Estimated by a model fitted to DFT

{"formula": "Hf0.5Zr0.5O2 in hafnia's polar orthorhombic form, with Hf and Zr in alternate (001) planes", "case": "complex of germanium at a hafnium site and magnesium replacing a zirconium atom", "xc": "ML-estimated HSE06", "remark": "shallow levels aren't counted", "ε(-2/-4) referenced to the valence band edge [eV]": 4.5}
{"formula": "alpha-Ge", "case": "one Cr atom in an interstitial position paired with Ba occupying one Ge site at nearest-neighbour distance", "xc": "ML-HSE06", "remark": "shallow levels aren't counted", "+2/+1 level, VBM-referenced [eV]": 0.02}
{"formula": "wurtzite BeO", "sg": "P63mc", "case": "nearest-neighbour pair of the H_i defect and the Cl-on-O substitution", "xc": "ML-estimated HSE06", "binding energy of the +2 complex [eV]": -0.17}
{"formula": "wurtzite GaN", "case": "C_N substitution next to interstitial Na", "xc": "estimated HSE06", "binding energy (positive if they attract) (between neutral defects) [eV]": 3.06}
{"formula": "monoclinic HfO2", "sg": "P21/c", "case": "Zr atom occupying a Hf site paired with an extra, interstitial Na atom", "xc": "surrogate HSE06", "binding energy (positive if they attract) (between neutral defects) [eV]": 0.33}
{"formula": "Cu2O", "sg": "Pn-3m", "case": "Bi_i^+3, cuprite", "xc": "ML-r2SCAN", "migration energy [eV]": 0.86}
{"formula": "4H-SiC", "case": "vacancy on the silicon site beside substitutional arsenic on the carbon sublattice", "xc": "ML-predicted HSE06", "neutral binding energy [eV]": 4.85}
{"formula": "wurtzite AlN", "case": "first-neighbour pair formed by Li at a site normally held by Al and the La_Al substitutional defect", "xc": "ML-predicted HSE06", "binding energy with pair and constituents neutral [eV]": 0.86}
{"formula": "quartz-type GeO2", "case": "S(i)^-2", "xc": "ML-HSE06", "migration barrier [eV]": 0.49}
{"formula": "InGaZnO4", "sg": "P2/m", "case": "complex of Zn on the Ga sublattice and Y at a site normally held by Zn at nearest-neighbour separation, an ordered alloy", "xc": "estimated HSE06", "binding energy in the neutral charge state [eV]": 2.81}
{"formula": "zinc-blende GaAs", "sg": "F-43m", "case": "1NN complex of Be at a site normally held by Ga with Te on the As sublattice", "xc": "surrogate HSE06", "binding energy of the 0 complex [eV]": 0.48}
{"formula": "NiSi", "sg": "Pnma", "case": "Mg_Si bound to a nearest-neighbour Si vacancy, orthorhombic", "xc": "surrogate r2SCAN", "kinetic barrier to long-range diffusion [eV]": 1.95}